# A fitted model's guesses for materials that may not exist (not first-principles results)

NaNbN2 [I-42d, tetragonal] / ML-DD-r2SCANH / estimated band gap: 3.68 eV
melt-quenched amorphous SnO2-Al2O3-GeO2 (molar ratio 60.5:16.3:23.3) / ML-r2SCAN+rVV10 (remark: a learned potential made the glass) / formation energy: -2.08 eV/atom
UTeO6 [R-3, rhombohedral] / ML-r2SCANh (remark: without LO-TO splitting) / highest zone-center phonon: 884 cm-1
GaRh2 [P63/mmc, hexagonal] / ML-GGA-PBEsol / resistivity at 300 K: 27.7 μΩ cm
Y6CAs2 [R-3, rhombohedral] / ML-r2SCAN meta-GGA / bulk modulus: 61 GPa
melt-quenched amorphous Se57Si18Nb13Sb12 / ML-r2SCAN+rVV10 (remark: a learned potential made the glass) / formation energy: -0.43 eV/atom
Cs3Co5PbW3O15 [P-1] / ML-r2SCAN+U / hole mass: 14.6 m_e
Mn [I41/amd, tetragonal], single platinum impurity atom / ML-r2SCAN meta-GGA / heat of solution from its element: -1.25 eV
NiAgF6 [R-3, rhombohedral] / ML-PBEsol+U / static dielectric constant: 9.3
Sc4TiIr4 [I4/m, tetragonal] / ML-r2SCAN meta-GGA (remark: without LO-TO splitting) / highest zone-center phonon: 301 cm-1
R-3m RbLaS2(0001) on P-6m2 WC(10-10) / ML-r2SCAN+rVV10 (remark: this method failed a lab check) / work of separation: 0.40 J/m²
melt-quenched amorphous Te51Sb43Ge6 / ML-r2SCAN+D3 (remark: a learned potential made the glass) / estimated gap without tail states: 0.95 eV
Mo3Nb/amorphous HfO2 gate stack, with 2 O/nm² at the interface / ML-r2SCAN meta-GGA (remark: a learned potential made the glass; this method failed a lab check) / effective work function: 3.98 eV
melt-quenched amorphous Nb2O5-La2O3 (molar ratio 96:4) / ML-r2SCAN with HSE06's shift (remark: a learned potential made the glass; this method failed a lab check) / estimated Tauc gap: 4.15 eV
Pd-terminated PdCoO2(0001) (delafossite structure) covered by TiN(001) / ML-r2SCAN+rVV10 (remark: this method failed a lab check) / work of separation: 3.55 J/m²
Cd3Si2HgTe6S2 [R-3c] / ML-r2SCAN+rVV10 / hole mass: 0.84 m_e
Ca3In2O6 [I4/mmm, tetragonal] / ML-r2SCANh / static dielectric constant: 27.6
EuCaIO6 [P312, trigonal] / ML-HSE06 hybrid DFT / estimated band gap: 3.13 eV
In23NdB8C32 [P1, triclinic] / ML-DD-RSH-CAM with spin-orbit coupling (remark: 4f levels left out) / estimated band gap: 0.58 eV
cubic CsF(100) on orthorhombic PdF4(100) / ML-r2SCAN+rVV10 (remark: this method failed a lab check) / work of separation: 0.50 J/m²
Rb3Li3Rh2F12 [Ia-3d, cubic] / ML-r2SCAN meta-GGA / estimated band gap: 2.61 eV
ZrCu3 [Pm-3m, cubic], (110) face / ML-r2SCAN meta-GGA / work function: 4.03 eV
MoC4O4F6 [P-1, triclinic], (001) face / ML-r2SCAN+U / ionization potential: 6.50 eV
melt-quenched amorphous Ge35Se28Te27Sn10 / ML-r2SCAN with HSE06's shift (remark: a learned potential made the glass; this method failed a lab check) / estimated Tauc gap: 0.61 eV